# Predictions of a model fitted to DFT for real and hypothetical materials (not calculations)

ML-HSE06 hybrid DFT predicts that Sc2S3 in P-1 has an ion-clamped dielectric constant of 6.5.

ML-r²SCAN+rVV10 predicts that orthorhombic Bi₄Sc₃CaB₄O₇ in Cmcm has a plasma frequency ωp of 4.0 eV.

ML-r²SCAN+rVV10 gives monoclinic SnBeCu₂Te₂Se₂ in C2 a ΔEf of -0.3 eV per atom.

ML-r2SCAN meta-GGA gives the crystalline Sc₃Ca/a-HfO₂ interface, interfacial oxygen 4.5 nm⁻² (remark: a learned potential made the glass) an unrelaxed work of separation of 3.8 J/m^2.

ML-r2SCAN meta-GGA predicts that amorphous W₇₉Ti₁₈N₃ (at.%) (remark: a learned potential made the glass) has a volumetric mass density of 15.8 g/cc.

ML-r²SCANh gives trigonal lanthanum tantalate (LaTaO₄) in P3̄m1 (remark: without LO-TO splitting) a top zone-centre optical mode of 846 cm-1.

ML-r²SCANh predicts that orthorhombic SnHfO₄ in Pmn2₁ has a ΔEf of -2.8 eV per atom.

ML-HSE06 hybrid DFT predicts that triclinic ordered Rb₁.₅Na₀.₅ZnH₄ in P1̄ has a predicted energy band gap of 5.0 eV.

ML-PBEsol + spin-orbit coupling predicts that ThSiSe in I4mm has an intrinsic resistivity at 300 K of 28 μΩ-cm.

ML-r²SCAN+rVV10 with HSE06 band edges predicts that a Fm3̄m Ir(100)/P6₃/mmc MnTe(0001) Schottky contact (remark: this method failed a lab check) has an Ec − EF at the interface of 1.2 eV.

ML-r²SCAN+rVV10 predicts that monoclinic germanium phosphide (GeP) in C2/m has a hole effective mass of 0.4 m0.

ML-r2SCAN meta-GGA predicts that monoclinic Ni₅MnHfY₅ in P2₁/c has an intrinsic resistivity at 300 K of 102 μΩ-cm.

ML-r²SCAN+rVV10 with HSE06 band edges predicts that monolayer MoSe2 on Td-WTe2 (remark: this method failed a lab check) has an Ec − EF at the interface of 0.8 eV.

ML-r²SCAN+rVV10 predicts that C30H24F2CrN4O2 in P-1 has a hole effective mass of 26 m0.

ML-r2SCAN meta-GGA gives a neutral N vacancy in Gd3Zr2N4 in R-3m (N-rich) a defect formation energy of 4.2 eV.

ML-r2SCAN meta-GGA gives monoclinic Pt₂Rh₂Al₅ in C2/m a ΔEf of -1.0 eV per atom.

ML-HSE06 with spin-orbit coupling where it matters, over all directions predicts that Pb2ZnThO6 in P21/c has an electron effective mass of 1.2 m0.

ML-r²SCAN with HSE06 band edges gives N on Te's site in IrSbTe in P213 (remark: further charges may be stable) a (+/0) defect level above the top of the valence band of 0.3 eV.

ML-r2SCAN meta-GGA gives tetragonal Sn₂Al₃Y₃ in I4/mcm a predicted energy band gap of 0.0 eV.

an ML model of a learned potential predicts that amorphous Si53Sr16Cr16Al15 oxynitride with 5% N has a volumetric mass density of 2.9 g/cc.

ML-r2SCAN meta-GGA gives the (021) face of monoclinic In₁₅Ag₁₆HoTe₁₆S₁₆ in C2 a specific surface energy of 0.3 J/m^2.

ML-r²SCAN+U+rVV10 predicts that orthorhombic Co₂BeO₄ in Pnma has a ΔEf of -1.8 eV per atom.

ML-r²SCAN+rVV10 predicts that KPbAs in R3m has a predicted energy band gap of 0.5 eV.

ML-r²SCAN and r²SCAN+rVV10 predicts that monoclinic C₁₁H₂₀N₂O₂ in Pc has an ion-clamped dielectric constant of 2.4.

ML-r²SCAN+rVV10 predicts that amorphous Hf₀.₇La₀.₃O₁.₃₆₈N₀.₃₂₁ (remark: a learned potential made the glass) has a ΔE_form of -3.3 eV per atom.

ML-r2SCAN meta-GGA gives a-SiO₂/a-HfO₂ (oxide layer: 75% W + 25% In) (remark: a learned potential made the glass; this method failed a lab check; the HfO2 is largely crystalline) a threshold voltage shift of -0.21 V.

an ML model of a dielectric-dependent hybrid + spin-orbit coupling predicts that the interface of β-AlGa₀.₅In₀.₅O₃ with β-Al₀.₅In₀.₂₅Ga₁.₂₅O₃ grown on β-Ga₂O₃(001) (remark: this method failed a lab check) has an Ev(first layer) - Ev(second layer) of 0.0 eV.

ML-HSE06 hybrid DFT gives amorphous Y₀.₅₆Si₀.₃₅Ti₀.₀₉O₁.₄₂₈N₀.₁₉₅ (remark: a learned potential made the glass) a predicted Eg including tail states of 4.1 eV.

ML-r²SCAN+U predicts that the (011) face of triclinic V₉Ni₄O₂₇ in P1 (from the bulk band edges) has an ionization potential (IP) of 8.0 eV.

ML-r2SCAN meta-GGA gives the crystalline Cr₃TiN₄/a-HfO₂ interface, interfacial oxygen 7 nm⁻² (remark: a learned potential made the glass; this method failed a lab check) an effective work function of 5.2 eV.

ML-r²SCAN+rVV10 gives P6̄m2 InSe(0001) with a Fm3̄m YB₁₂(100) overlayer (remark: this method failed a lab check) an interface separation energy of 0.5 J/m^2.

ML-r2SCAN meta-GGA predicts that amorphous Si₀.₅₇Y₀.₄₃O₁.₁₄₈N₀.₄₂₅ (remark: a learned potential made the glass) has an energy of formation per atom of -2.8 eV per atom.